* amorphous indium-antimony-tellurium (20 at.% In, 30 at.% Sb and 50 at.% Te): ML-r2SCAN with HSE06's shift (remark: a learned potential made the glass; this method failed a lab check) predicted band gap energy by the Tauc method 0.50 eV
* Ti2PtBe (100) surface (#59): ML-DFT (r2SCAN) surface energy σ 2.13 J/m²
* La2Ni9Si (Cmmm), (201) surface: ML-DFT (r2SCAN) surface energy σ 1.75 J/m²
* Nd2RhNi (#11): ML-DFT (r2SCAN) intraband plasma energy at the r2SCAN level 3.97 eV
* Hf2ON2 (#13), neutral nitrogen vacancy (V_N), N-rich: ML-DFT (r2SCAN) E_f 4.28 eV
* ScAlTeO6 (P42nm), (110) surface, from the bulk band edges: ML-DFT (r2SCAN) valence band maximum below the vacuum level 8.12 eV
* alpha-magnesium orthogermanate, lithium-for-magnesium substitution (Li_Mg): ML-hybrid DFT (HSE06) (remark: further charges may be stable) (0/-1) CTL above the VBM 0.99 eV
* VSb2/H-terminated diamond(001) contact: ML-r2SCAN with HSE06 band edges (remark: this method failed a lab check) electron barrier height 4.91 eV